Estimates, from a fitted model

For each compound: ML-estimated thermal conductivity [W/m·K]; ML-estimated volume per atom [Å³]; ML-estimated elastic modulus [GPa]; ML-estimated polycrystalline bulk modulus [GPa]; ML-estimated melting temperature T_m [K]
Mn0.97Fe0.0012Ni0.0188Ba0.005CO3: 4.21 10.33 116 111 1300
Fe1.97Mg0.03GeO4: 4.16 10.70 151 160 1600
BaLa2Te4: 0.91 36.1 52 40.2 1700
Mn3Sb2Se6: 1.30 24.2 43.2 37.8 1100
AgH2FO5: 1.98 11.53 26.0 18.6 390
magnesium bromide (MgBr): 8.1 24.2 38.4 28.4 950
Y2SeO2 (P-3m1): 8.0 17.17 163 114 2400
potassium yttrium lutetium fluoride (KY0.5Lu0.5F4): 2.74 15.14 68 58 1300
dysprosium tantalum molybdenum silicide (Dy2Ta0.18Mo2.82Si4): 5.7 16.73 239 158 2100
VPbAu2O4F5: 1.10 14.37 48.1 49.2 790
Ca0.32Y0.68F2.26: 9.4 13.80 98 83 1400
calcium zirconium oxide (Ca2Zr2O7): 3.18 12.98 220 153 2500
thulium nickel arsenide (TmNiAs): 5.4 17.44 151 114 1800
Sm-Sc-Sn compound SmScSn: 4.84 26.5 101 64 2000
copper silver palladium chloride (CuAg2PdCl6): 0.62 22.1 21.5 28.0 650
barium lanthanum fluoride (Ba2.2La0.001F0.8): 6.6 48.3 14.4 12.1 990
ruthenium iridium oxide (Ru0.8Ir0.2O2): 32.1 10.52 264 283 1700
Cu3NbS3.3Se0.7: 2.88 20.6 66 44.7 1400
Cu3Sb0.4Nb0.6Se4: 1.91 22.3 53 44.5 1200
K2Zn2Ge2O7: 2.20 15.01 70 57 1300
AsCl4F (I-4): 1.13 26.7 10.9 7.3 250
rubidium terbium hydride (Rb3Tb2H9): 2.44 17.76 36.9 21.8 960
BiNaOSe: 0.92 20.6 59 49.1 1100
Lu2CdSi3S10: 1.35 21.8 65 54 1400
zirconium cadmium nitride (ZrCdN2): 7.3 13.07 210 170 2000
calcium telluride (CaTe3): 8.3 31.1 44.5 31.4 1000
barium indium phosphide (Ba6In5P9): 1.78 29.3 61 43.0 1400
Cu3NbS2.24Se1.76: 2.86 21.1 65 42.7 1300
CrGeSe3: 2.78 22.2 54 41.0 1100
OSbScTe2: 1.30 24.3 55 41.8 1200
CoFeS2: 5.1 16.61 92 79 1400
lithium yttrium erbium fluoride (LiY0.99Er0.01F4): 5.6 11.95 92 81 1100